Properties predicted by machine learning for known or invented materials.

Y3Ta3Zn3In3Ni5 (P3m1) was studied in ML-DFT (PBEsol), where its unsigned degree of spin polarisation at E_F equals 7.4 %. V2Ni2GeB5 (Imm2) was studied in ML-DFT (r2SCAN), where its reflectivity (633 nm) equals 53.4 %. Within ML-r2SCAN+U, Bi2Ir4O9 (Pbam) is found to have a largest spin magnetic moment in an atom-centered sphere of 0.41 μ_B. Within ML-DFT (r2SCAN), Sr2Pt4VSb3 (P-4m2) is found to have a bare conduction-electron plasma energy E_p of 2.60 eV. Within ML-DFT (r2SCAN), BaPdAl (P-6m2) is found to have a CIELAB lightness L* of 83.2. Within ML-r2SCAN+rVV10, Sr2MgSiTeS4 (P3m1) (300 K) is found to have a phonon frequency below which 50% of the heat is carried of 51.9 1/cm. Ba6La3Sc3Te6Se8 (Amm2) was studied in ML-r2SCAN+rVV10, where its bulk modulus of elasticity equals 47 GPa. Fm-3m MgO(100) on C2/m Ga2O3(100), fit 2 was studied in ML-r2SCAN+rVV10 with HSE06 band edges, where its conduction band offset ΔE_c (positive if lower in Ga2O3) equals 3.09 eV. Co3Pt2Ga (Cmmm) was studied in ML-DFT (r2SCAN), where its hyperbolic bandwidth equals 0.000 eV. Y2Ba2O5 (Pna2_1) was studied in ML-r2SCAN shifted to the HSE06 gap, where its E_onset (direct absorption, α = 1/μm) equals 4.93 eV. Y2FeN (Immm) was studied in ML-r2SCAN+rVV10, where its FM stabilisation energy against the most favourable competing order equals -105 meV per magnetic atom. amorphous 46.3Bi2O3–19Nb2O5–34.7SiO2 (mol%) was studied in ML-r2SCAN with HSE06's shift (remark: a learned potential made the glass; this method failed a lab check), where its RI at 633 nm equals 2.184. SnRh2SeS3 (Fd-3m) was studied in ML-r2SCAN+rVV10, where its DOS(E_F) equals 0.399 per eV per atom. A B-for-P substitution in ZnIn2SnP4 (I-42m) was studied in ML-r2SCAN, against HSE06's band edges, where its deepest defect level measured from the nearest band edge equals 0.50 eV. Within ML-DFT (r2SCAN), Sr2Al2Se5 (Ima2) is found to have a hydrostatic piezoelectric strain coefficient (magnitude) of 2.02 pC/N. Ca2La2Cu2S3O3 (Pm) was studied in ML-r2SCAN shifted to the HSE06 gap, where its maximum theoretical PV efficiency for a 0.5-micrometer-thick absorber (direct absorption only) equals 3.5 %.